{"compound": "orthorhombic Bi2O2S(021) on a 4H SiC(11-20) substrate", "method": "ML-r2SCAN+rVV10", "minimum interfacial distance [Å]": 1.60}
{"compound": "A15 Nb3Te(111) on a body-centered cubic Mo(100) substrate", "method": "ML-r2SCAN+rVV10", "minimum interfacial distance [Å]": 2.57}
{"compound": "face-centered cubic Ag(110) on a chalcopyrite CuAlTe2(001) substrate", "method": "ML-r2SCAN+rVV10", "minimum interfacial distance [Å]": 2.65}
{"compound": "cubic NbO(100) on a monoclinic YTaO4(11-1) substrate", "method": "ML-r2SCAN+rVV10", "minimum interfacial distance [Å]": 1.99}
{"compound": "orthorhombic BaAg2(112) on a rhombohedral Sr2NI(10-14) substrate", "method": "ML-r2SCAN+rVV10", "minimum interfacial distance [Å]": 2.51}
{"compound": "cubic Laves phase PrMg2(100) on a ScZn(100) (Pm-3m) substrate", "method": "ML-r2SCAN+rVV10", "minimum interfacial distance [Å]": 2.78}
{"compound": "palmierite-type Ba3V2O8(01-12) on a tetragonal Hf2Si(101) substrate", "method": "ML-r2SCAN+rVV10", "minimum interfacial distance [Å]": 2.06}
{"compound": "α-Al(110) on a L21 Co2FeSi(110) substrate", "method": "ML-r2SCAN+rVV10", "minimum interfacial distance [Å]": 2.37}
{"compound": "cubic NiAl(111) on a low-BaSi2O5(100) substrate", "method": "ML-r2SCAN+rVV10", "minimum interfacial distance [Å]": 1.89}
{"compound": "cubic CaS(100) on an orthorhombic CaB2O4(001) substrate", "method": "ML-r2SCAN+rVV10", "minimum interfacial distance [Å]": 2.39}
{"compound": "orthorhombic Sr3P4(100) on a cubic Si(111) substrate", "method": "ML-r2SCAN+rVV10", "minimum interfacial distance [Å]": 2.27}
{"compound": "monoclinic InNbO4(110) on a β-MoTe2(001) substrate", "method": "ML-r2SCAN+rVV10", "minimum interfacial distance [Å]": 2.98}
{"compound": "trigonal SrMg2Sb2(0001) on a monoclinic SrGeO3(10-1) substrate, coincidence cell 2", "method": "ML-r2SCAN+rVV10", "minimum interfacial distance [Å]": 1.93}
{"compound": "cubic GaSb(110) on a tetragonal Bi2OS2(001) substrate", "method": "ML-r2SCAN+rVV10", "minimum interfacial distance [Å]": 2.65}
{"compound": "α-Co2Si(001) on a rhombohedral LaAlO3(10-14) substrate, coincidence cell 2", "method": "ML-r2SCAN+rVV10", "minimum interfacial distance [Å]": 1.75}
{"compound": "P63/mmc TaS2(0001) on Cmce P(010)", "method": "ML-r2SCAN+rVV10", "minimum interfacial distance [Å]": 3.24}
{"compound": "rhombohedral Ge4As2Te7(0001) on a rhombohedral InSe(0001) substrate", "method": "ML-r2SCAN+rVV10", "minimum interfacial distance [Å]": 3.71}
{"compound": "cubic SnTe(100) on a trigonal GeO2(10-10) substrate", "method": "ML-r2SCAN+rVV10", "minimum interfacial distance [Å]": 2.04}
{"compound": "cubic TiC(100) on a cubic YB6(110) substrate", "method": "ML-r2SCAN+rVV10", "minimum interfacial distance [Å]": 1.60}
{"compound": "tetragonal Ta2Se(001) on a rhombohedral Sb2Te3(0001) substrate", "method": "ML-r2SCAN+rVV10", "minimum interfacial distance [Å]": 3.61}
{"compound": "I4/mmm In(001) on Pm-3m VTc(110), fit 4", "method": "ML-r2SCAN+rVV10", "minimum interfacial distance [Å]": 2.73}
{"compound": "D019 Ti3Al(10-10) on an orthorhombic LaOS(201) substrate", "method": "ML-r2SCAN+rVV10", "minimum interfacial distance [Å]": 1.91}
{"compound": "cubic PbSe(100) on a CsCl-type TbMg(111) substrate", "method": "ML-r2SCAN+rVV10", "minimum interfacial distance [Å]": 2.67}
{"compound": "tetragonal Sr4P2O(001) on a L21 Co2MnSn(110) substrate", "method": "ML-r2SCAN+rVV10", "minimum interfacial distance [Å]": 2.37}
{"compound": "Pbcn FeAl3Si2(001) on P42/mnm TiO2(100)", "method": "ML-r2SCAN+rVV10", "minimum interfacial distance [Å]": 1.74}
{"compound": "orthorhombic Zn2SnO4(010) [spinel (110)] on an α-Ge3N4(10-10) substrate", "method": "ML-r2SCAN+rVV10", "minimum interfacial distance [Å]": 1.77}
{"compound": "Pnma PtSi(011) on P-6m2 NbN(10-10)", "method": "ML-r2SCAN+rVV10", "minimum interfacial distance [Å]": 1.77}
{"compound": "Cmcm YSi(111) on Fd-3m TiW(110) [bcc (110)]", "method": "ML-r2SCAN+rVV10", "minimum interfacial distance [Å]": 2.53}
{"compound": "I41/amd Mg2NF(101) on F-43m InP(110), fit 2", "method": "ML-r2SCAN+rVV10", "minimum interfacial distance [Å]": 2.20}
{"compound": "P63/m Nb3S4(10-10) on Pnma TaVO5(100)", "method": "ML-r2SCAN+rVV10", "minimum interfacial distance [Å]": 2.05}
{"compound": "tetragonal TiAlN2(001) [rock salt (100)] on a cubic SiGe(110) substrate", "method": "ML-r2SCAN+rVV10", "minimum interfacial distance [Å]": 2.54}
{"compound": "cubic PbSe(100) on a hexagonal SrIn2P2(0001) substrate, coincidence cell 2", "method": "ML-r2SCAN+rVV10", "minimum interfacial distance [Å]": 2.71}